A machine-learned model estimated all of the following values to approximate the stated functional; they are not calculations or measurements. Some random noise has been added.

The complex binding energy (sum of the two neutral formation energies minus that of the neutral pair) for the nearest-neighbour pair of an interstitial Sc atom and a single O atom replacing Ge in SiGe, ordered as zinc blende (the real alloy is random), according to ML-predicted HSE06, is 2.5 eV.
The association energy (energy released on pairing, with all species neutral) obtained with ML-predicted HSE06 for a pair of adjacent defects in Ge (Fd-3m) comprising one Cd atom in place of a host Ge atom and interstitial S is 0.9 eV.
For the incremental interstitial binding energy of interstitial B added to a single In4V defect in germanium (remark: all defects neutral), ML-predicted HSE06 yields about 2.5 eV.
The predicted interstitial-to-cluster binding energy for an interstitial W atom bound to the vacancy-centred Sb3V cluster in Ge (remark: all defects neutral), using ML-predicted HSE06, is 1.6 eV.
Here the capture energy (drop in energy on adding one neutral interstitial to the neutral cluster) for a cluster of four Zn substituted next to a vacancy in silicon after capturing an extra Zn atom between lattice sites is given by ML-predicted HSE06 as about 2.9 eV.
Note on substitutional Mg on the Ge site and a single S interstitial side by side in germanium: pair binding energy (energy of the isolated neutral defects minus that of the neutral pair) with ML-predicted HSE06 is 1.13 eV.
Note on Ca occupying one Si site in the first coordination shell of a single C atom replacing Si in SiGe, ordered as zinc blende (the real alloy is random): binding energy (neutral pair relative to its separate neutral parts, positive if bound) with ML-predicted HSE06 is 0.36 eV.
As for an interstitial S atom immediately neighbouring the Pd interstitial in Si, the neutral-pair binding energy with ML-predicted HSE06 comes out at 1.0 eV.
Question: For substitutional Se on the Ge site in the first coordination shell of Y on the Ge sublattice in germanium, what is the pair binding energy (energy of the isolated neutral defects minus that of the neutral pair) in ML-predicted HSE06? Answer: 2.40 eV.
Evaluating the incremental interstitial binding energy for an extra Li atom between lattice sites added to a monovacancy with four Bi substituted in its first shell in silicon (remark: all defects neutral) with ML-predicted HSE06 gives 0.8 eV.
The pair binding energy that ML-predicted HSE06 assigns to Cr on the Si sublattice adjacent to a substitutional W atom in silicon (remark: all defects neutral) is 1.6 eV.
The value we adopt for the ML-predicted HSE06 pairwise binding energy of Co on the Ge sublattice and N at an interstitial site side by side in SiGe, ordered as zinc blende (the real alloy is random) (remark: all defects neutral) is 1.7 eV.
The pair binding energy that ML-predicted HSE06 assigns to Sr occupying one Ge site and F on a host lattice site in adjacent positions in the germanium lattice (remark: all defects neutral) is 3.26 eV.
For reference, the ML-predicted HSE06 total vacancy-dopant binding energy for a vacancy whose nearest neighbours include two Mg and one In in Si (Fd-3m) (remark: all defects neutral) is 5.45 eV.
Turning to a single Co interstitial as a nearest neighbour of Br at a site normally held by Si in SiGe (F-43m), the ML-predicted HSE06 pair dissociation energy (energy needed to split the neutral pair into isolated neutral defects) amounts to 1.3 eV.
